A fitted model's guesses (not calculations):

- KCuAlF6 (space group Pnma), at 300 K: ML-r2SCAN meta-GGA lattice contribution to thermal conductivity in the isotopically pure limit 1.42 W m-1 K-1
- BaH2(100) (space group Pnma, No. 62), from the bulk band edges: ML-HSE06 hybrid DFT ionization energy 5.48 eV